Estimates, from a fitted model

# ML-estimated θ_D [kelvin]; ML-estimated thermal conductivity [W/(m K)]; ML-estimated volume per atom [Å³]
SAuPb | 142, 2.26, 23.5
BaIn2Ni | 200, 16.5, 25.4
AgSSeSm | 219, 0.84, 23.7
BaS3Zn2 | 297, 1.36, 22.6
LaPt1.31Si0.69 | 206, 7.6, 21.4
Pd2Si2Tm | 316, 32.0, 16.48
Ga4PtIr | 282, 14.2, 16.11
Fe2AgPt0.6Co0.4 | 284, 30.3, 13.90
Ir0.58Cr0.0108Rh0.3492Se2 | 233, 3.29, 18.90
B4PtRh4 | 408, 17.4, 10.72
Zr0.05Co6Mo5.95C | 479, 3.97, 12.34
HfRh2 | 297, 11.4, 15.79
As2Yb | 247, 5.4, 21.4
AlIn2Mg5 | 274, 47.1, 22.1
Cu2FTe2 | 187, 10.8, 20.2
NbTiTm (Im-3m) | 211, 13.3, 21.5
CuLuNi4 | 355, 35.9, 13.30
Eu3Rb2Se4 | 186, 1.67, 33.6
GaSnTm | 252, 18.6, 22.6
AlGeZr2 | 388, 18.1, 19.27
Pb0.88Sn0.4Se0.6Te0.12 (Fm-3m) | 157, 0.61, 29.7
Ga6Na10Ni3 | 236, 22.1, 23.4
Ba2Ge2Nb | 194, 1.24, 29.1
Ga1.7As0.3Pb0.951 | 154, 8.9, 23.7